# Learned estimates of DFT results for known or invented materials

| Crystal | Symmetry | Method | Formation energy [eV per atom] |
|---|---|---|---|
| Cs2Li2Ge6Te6As5 | I4/mmm | ML-r2SCAN meta-GGA | -0.37 |
| orthorhombic LiRh₅In₆ | Pmmn | ML-r²SCAN+rVV10 | -0.50 |